Estimates for ideal, clean interfaces

P4_2/nmc HgI2(001)/P4/nmm NaMgAs(001) stack by ML-r²SCAN+rVV10 -> ideal work of separation (W_sep) 0.4 J/m^2